amorphous W94La6 oxynitride with 50% N
functional: ML-r2SCAN+rVV10
remark: a learned potential made the glass
tensile modulus: 102 GPa

TiN(100)/1L InSe contact
functional: ML-r2SCAN+rVV10
unrelaxed work of separation W_sep: 0.60 J/m²

(100) monoclinic Sr3Ag7Ge4 surface (C2/m, no. 12)
functional: ML-r2SCAN
work function Φ: 3.36 eV

(11-20) rhombohedral Li3Ca2Bi surface (R-3m, no. 166)
functional: an ML model of the study of adsorption in HSE06 (starting from r2SCAN+rVV10's structures)
adsorption energy E_ads of CO calculated with the HSE06 hybrid functional: -1.36 eV

(001) tetragonal CuAu2TaS4 surface (P-42m, no. 111)
functional: ML-r2SCAN
specific surface energy: 0.38 J/m²

Ca0.5Pb0.5ZrO3/LaAl0.25Sc0.75O3 interface on a (001) PrScO3 substrate
functional: an ML model of a dielectric-dependent hybrid+SOC
remark: this method failed a lab check
conduction band offset of LaAl0.25Sc0.75O3 with respect to Ca0.5Pb0.5ZrO3: 0.86 eV

orthorhombic LiClO4 (lithium perchlorate) (Cmcm, no. 63)
functional: ML-r2SCAN
high-frequency relative permittivity: 2.39

Cs2ReO3F3 (Pnma)
functional: ML-r2SCAN+rVV10
effective mass of a hole (m*_h): 18.9 m_0

film of Ta2Se on Ge(111)
functional: ML-r2SCAN
interfacial energy: 0.27 J/m²

interface between Pd(111) and Sr-terminated SrSnO3(010)
functional: ML-r2SCAN+rVV10 with HSE06 band edges
E_c − E_F at the interface: 1.10 eV

orthorhombic La3TaIn3Si2 (Cmmm, no. 65)
functional: ML-r2SCAN
shear modulus G: 40.9 GPa

Rb6WP4 (P63mc)
functional: ML-r2SCAN+rVV10
estimated VBM–CBM gap: 0.89 eV

a-In0.49Zn0.43Mg0.08O1.245
functional: ML-r2SCAN+rVV10
remark: a learned potential made the glass
gravimetric density: 6.18 g/cm3

Si0.8125Ge0.1875/Zn0.5Mg0.5S0.875Te0.125 interface on a (110) Si0.75Ge0.25 substrate
functional: ML-HSE06+SOC
remark: this method failed a lab check
valence band offset of Si0.8125Ge0.1875 with respect to Zn0.5Mg0.5S0.875Te0.125: 1.27 eV

interface between Ca(111) and LaScO3(010)
functional: ML-r2SCAN+rVV10
remark: this method failed a lab check
work of separation: 2.08 J/m²

AgAlSeS (Cc)
functional: ML-r2SCAN and r2SCAN+rVV10
static relative permittivity: 8.0

LaGa0.25Y0.75O3/SrHfO3 on KTa0.5Nb0.5O3(001)
functional: an ML model of a dielectric-dependent hybrid+SOC
remark: this method failed a lab check
conduction band offset of SrHfO3 with respect to LaGa0.25Y0.75O3: -0.65 eV

orthorhombic HoHfPN4 (Pbca, no. 61)
functional: ML-r2SCAN
remark: 4f levels left out
estimated VBM–CBM gap: 2.28 eV

Zn0.9375Mg0.0625S0.1875Se0.8125/GaP0.8125Sb0.1875 interface on a (001) Al0.6875Ga0.3125P substrate
functional: ML-HSE06+SOC
remark: this method failed a lab check
conduction band offset of GaP0.8125Sb0.1875 with respect to Zn0.9375Mg0.0625S0.1875Se0.8125: 0.03 eV

Mo2B on AlN(0001)
functional: ML-r2SCAN with HSE06 band edges
remark: this method failed a lab check
E_c − E_F at the interface: 2.51 eV

interface between Cu(001) and TiAl-terminated Ti3AlC(111)
functional: ML-r2SCAN+rVV10
remark: this method failed a lab check
work of separation: 4.09 J/m²

a-Al0.72Sr0.14Si0.08Ti0.06O1.5
functional: ML-r2SCAN
remark: a learned potential made the glass
estimated bandgap energy with band tails included: 3.51 eV

tetragonal Sn(110) on rhombohedral RbLaS2(10-14), fit 2
functional: ML-r2SCAN+rVV10 with HSE06 band edges
remark: this method failed a lab check
E_c − E_F at the interface: 1.32 eV

interface between Au(111) and Sb2O3(100)
functional: ML-r2SCAN+rVV10 with HSE06 band edges
E_c − E_F at the interface: 1.55 eV

hexagonal In2SiO5 (P-62m, no. 189)
functional: ML-r2SCANh
remark: without LO-TO splitting
highest-frequency Γ mode without LO–TO splitting: 1034 cm-1

trigonal GaSn4Ge6O3Cl4 (P-3, no. 147)
functional: ML-HSE06+D3
estimated VBM–CBM gap: 0.49 eV

Mg2RhPdGa4 (Amm2)
functional: ML-r2SCAN
estimated VBM–CBM gap: 0.00 eV

tetragonal ScAg8Al4 (I4/mmm, no. 139)
functional: ML-r2SCAN
ω_p: 4.63 eV

HfBe/a-ZrO2
functional: ML-r2SCAN
remark: a learned potential made the glass
unrelaxed work of separation: 4.31 J/m²

interface between CuPd(110) and LiAlO2(100)
functional: ML-r2SCAN+rVV10
remark: this method failed a lab check
work of separation: 0.68 J/m²

a-B0.72Ge0.28O1.64
functional: ML-r2SCAN with HSE06's shift
remark: a learned potential made the glass; this method failed a lab check
estimated optical band gap E_g from the Tauc plot: 6.27 eV

Pt(111) on Al2SiO5(101) (andalusite structure)
functional: ML-r2SCAN+rVV10 with HSE06 band edges
E_c − E_F at the interface: 3.68 eV